| Formula | Space group | Method | R2SCAN gap without the coupling [eV] |
|---|---|---|---|
| Se$_{18}$H$_{12}$F$_{4}$Br$_{2}$N$_{2}$ | P$\bar{1}$ | ML-r2SCAN | 1.7 |